At the ML-DFT (r2SCAN) level, F in Cu at 850 K shows a free energy of segregation to grain boundaries of -0.90 eV. At the ML-DFT (r2SCAN) level, NiRhVS4 in Imma shows a formation energy of -0.78 eV per atom. According to ML-hybrid DFT (HSE06), V on Fe's site in BiFeO3 in R3m (remark: further charges may be stable) has a transition level above valence band (+1/0) of 2.13 eV. According to ML-DFT (r2SCAN), the (10$\bar{1}$3) face of Ge$_4$S$_5$ in No. 164 has a surface energy of 0.12 J/m². At the ML-DFT (r2SCAN) level, amorphous zirconium-iron-boron (35 at.% Zr, 13 at.% Fe and 52 at.% B) (remark: a learned potential made the glass) shows a density of 6.15 g/cm³. At the ML-r2SCAN+rVV10 with HSE06 band edges level, La on Cs's site in CsTmS2 in R-3m (remark: further charges may be stable; 4f levels left out) shows a transition level above valence band (+1/0) of 2.94 eV. According to ML-hybrid DFT (HSE06), a carbon-on-oxygen substitution in YBa$_2$SbO$_6$ in No. 225 (remark: further charges may be stable) has a transition level above valence band (0/-1) of 3.29 eV. According to ML-HSE06 with spin–orbit coupling, Zn0.4375Cd0.5625Se/InAs on Hg0.3125Mg0.6875Se(110) (remark: this method failed a lab check) has a hole barrier from the first layer into the second of -0.90 eV. According to ML-DFT (r2SCAN), Lu$_5$Si$_3$ on a diamond(111) substrate has an interface energy of 3.02 J/m². At the ML-DFT (r2SCAN) level, a neutral titanium monovacancy in GaTi$_2$GeC in No. 99 (Ti-rich limit) shows a formation energy of 3.45 eV. At the ML model of a learned potential level, amorphous Ge28Ga19Si19Se20Te14 shows a density of 4.62 g/cm³. At the ML-r2SCAN with HSE06's shift level, amorphous S86Zr14 oxide (remark: a learned potential made the glass; this method failed a lab check) shows an estimated Tauc gap of 5.42 eV. According to ML-DFT (r2SCAN), Gd$_2$ZnGeN$_4$ in No. 31 has an electronic permittivity by r2SCAN of 6.61. At the ML-r2SCAN+rVV10 with HSE06 band edges level, a cadmium monovacancy in cadmium(II) sulfide (CdS) in No. 216 (remark: further charges may be stable) shows a transition level above valence band (+1/0) of 0.59 eV. At the ML-r2SCAN with HSE06 band edges level, HfRu on a Ge(110) substrate (remark: this method failed a lab check) shows an electron barrier of 0.48 eV. At the ML-r2SCANh level, ZnBi$_2$O$_4$ in No. 12 (remark: without LO-TO splitting) shows a highest zone-center phonon frequency of 585 cm⁻¹. According to ML-r2SCAN with HSE06 band edges, Mg2La on Si(111), with segregated Y (remark: this method failed a lab check) has an electron barrier of 0.31 eV. At the ML-r2SCAN with HSE06's shift level, a-Si-Ta-O (cation ratio Si:Ta = 66:34) (remark: a learned potential made the glass; this method failed a lab check) shows an estimated Tauc gap of 5.29 eV. At the ML-r2SCAN+rVV10 level, Fm-3m Al(110) on P-6m2 WC(10-11), fit 3 (remark: this method failed a lab check) shows a work of separation of 3.56 J/m². At the ML-DFT (r2SCAN) level, PtMo$_9$In$_2$C$_3$ in No. 221 shows a mean linear thermal expansion at 300 K of 6.8 ppm/K. At the ML-DFT (r2SCAN) level, NpNa$_2$CeO$_2$S$_2$ in No. 107 shows a hole mass of 19.9 m_e. According to ML-r2SCAN+rVV10, Cu(111) on Si-ended Ti3SiC2(0001) (312 MAX structure) (remark: this method failed a lab check) has a work of separation of 3.40 J/m². At the ML-r2SCAN+U+rVV10 level, V$_3$Tl$_2$KF$_{12}$ in No. 166 shows a mean electron effective mass of 8.6 electron masses. According to ML-RPBE, the (11$\bar{2}$0) face of GaHgSbTe in No. 160 has an adsorption energy of N by RPBE of 1.60 eV.